Estimates, from a fitted model

ML-estimated smallest direct gap [eV]
NiSe3SrY: 1.66
AsEu2I: 1.47
As10BeCd4Si5: 1.86
AgBiBr4I2Rb2 (space group Fm-3m, no. 225): 2.44
(CH3NH3)3Bi2Cl9: 3.91
GeInTe: 0.77
As4Ru4S3 (space group I-42m, no. 121): 1.39
Al2Cl6STe: 3.70
In0.85Ga0.15As: 0.67
AgBeLuSe3: 2.41
SSb3Si3: 1.06
MnP3Si3: 1.21
Ga2NiTe4: 0.65
P2PdRb2: 1.78